Machine-learning estimates, not calculations

ML-predicted HSE06 run on β-Si3N4, P on N's site next to Zr on Si's site (remark: shallow levels aren't counted) finished: transition level below conduction band (-1/-2) = 1.08 eV
ML-estimated HSE06 run on monoclinic ZrO2 (space group P21/c), complex of Be in place of one Zr atom and Ge in place of one Zr atom (remark: shallow levels aren't counted) finished: distance of the -2/-4 level below the conduction band = 1.2 eV
ML-HSE06 run on diamond cubic Si (space group Fd-3m), complex of the Co_i defect and the Cl interstitial at nearest-neighbour separation (remark: shallow levels aren't counted) finished: +1/0 transition level relative to the CBM (downward) = 0.47 eV
ML-estimated HSE06 run on tetragonal SrTiO3, Cd_Ti substitution next to Fe substituting for Sr (remark: shallow levels aren't counted) finished: energy of the +2/+1 transition below the conduction band bottom = 3 eV
surrogate HSE06 run on alpha-Al2O3, F on O's site next to interstitial Be (remark: shallow levels aren't counted) finished: CBM-referenced depth of ε(+3/+1) = 2.87 eV
ML-HSE06 run on crystalline InGaZnO4, with Ga and Zn ordered in rows, nearest-neighbour configuration of a single Be atom replacing In and a single Ag atom replacing Zn (remark: shallow levels aren't counted) finished: ε(0/-1) measured down from the conduction band edge = 2.03 eV
ML-HSE06 run on Hf0.5Zr0.5O2 in hafnia's polar orthorhombic form, with Hf and Zr in alternate (001) planes, Cu on the Hf sublattice with substitutional Si on the Zr site as its nearest neighbour (remark: shallow levels aren't counted) finished: charge transition level (+2/+1) below the conduction band minimum = 5.12 eV
ML-estimated HSE06 run on β-SiC, Co_i interstitial next to a Co atom at an interstitial site (remark: shallow levels aren't counted) finished: transition level below conduction band (+4/+2) = 2.12 eV
surrogate HSE06 run on zinc-blende Si0.5Ge0.5, vanadium interstitial next to an As-for-Ge substitution, alloy in an ordered configuration (remark: shallow levels aren't counted) finished: (2+/+) double donor level below the conduction band = 0.61 eV
ML-estimated HSE06 run on zincite (ZnO), Be_i interstitial beside an Al atom occupying a Zn site (remark: shallow levels aren't counted) finished: transition level below conduction band (+3/+1) = 0.1 eV
ML-HSE06 run on cubic BN, Si on B's site next to W on B's site (remark: shallow levels aren't counted) finished: charge transition level (+1/0) below the conduction band minimum = 1.61 eV
estimated HSE06 run on beta-Ga2O3, nearest-neighbor pair of a Co_i interstitial and S substituting for O (remark: shallow levels aren't counted) finished: +4/+2 thermodynamic level below the CBM = 3.11 eV
ML-HSE06 run on diamond, interstitial C next to interstitial Li (remark: shallow levels aren't counted) finished: 0/-1 level below the conduction band minimum = 1.87 eV
ML-HSE06 run on wurtzite AlN (space group P63mc), P_N-Fe_i complex (remark: shallow levels aren't counted) finished: +3/+2 transition level relative to the CBM (downward) = 5.14 eV
surrogate HSE06 run on monoclinic HfO2, Lu on Hf's site next to interstitial O (remark: shallow levels aren't counted) finished: CBM-referenced depth of ε(+1/0) = 4.5 eV
surrogate HSE06 run on zinc-blende GaP, barium replacing a gallium atom paired with cadmium on the gallium site (remark: shallow levels aren't counted) finished: +1/0 transition level relative to the CBM (downward) = 2.18 eV
ML-HSE06 run on zinc-blende GaAs (space group F-43m), S-on-As substitution adjacent to one Fe atom in place of a host Ga atom (remark: shallow levels aren't counted) finished: +1/0 transition level relative to the CBM (downward) = 1.31 eV
surrogate HSE06 run on C-type Sc2O3, complex of C occupying one O site and a single P atom replacing Sc at nearest-neighbour separation (remark: shallow levels aren't counted) finished: +6/+4 level below the conduction band minimum = 3.63 eV
surrogate HSE06 run on rutile SnO2, single Al atom replacing Sn and one Si atom in place of a host O atom side by side (remark: shallow levels aren't counted) finished: +3/+1 transition level relative to the CBM (downward) = 0.79 eV
estimated HSE06 run on sphalerite-type CdTe, Br_Te-F_Te pair (remark: shallow levels aren't counted) finished: E_C − ε(+2/0) = 0.34 eV
ML-estimated HSE06 run on MgO (space group Fm-3m), nearest-neighbor pair of a Te_O substitution and niobium at a magnesium site (remark: shallow levels aren't counted) finished: transition level below conduction band (+5/+3) = 6.18 eV
ML-estimated HSE06 run on hafnon, HfSiO4, complex of an extra Be atom between lattice sites and P at a site normally held by Si at nearest-neighbour separation (remark: shallow levels aren't counted) finished: CBM-referenced depth of ε(+1/-1) = 1.81 eV
ML-predicted HSE06 run on α-GaN, Be at a Ga site paired with a N atom at an interstitial site (remark: shallow levels aren't counted) finished: +1/0 thermodynamic level below the CBM = 2.17 eV
ML-predicted HSE06 run on bixbyite In2O3 (space group Ia-3), one Na atom in place of a host In atom directly beside Ga at a site normally held by In (remark: shallow levels aren't counted) finished: charge transition level (-1/-2) below the conduction band minimum = 1.29 eV